Q: What does ML-r2SCAN with HSE06 band edges give for Ga-site Si in cubic ordered GaAs0.875P0.125 (F-43m, cubic) (remark: further charges may be stable)?
A: The transition level ε(+1/0) measured from the VBM is 1.5 eV.

Task: estimate the ML-r2SCAN result for orthorhombic Sc3Se4 (Cmmm, orthorhombic).
Answer: ΔHf -2.0 eV per atom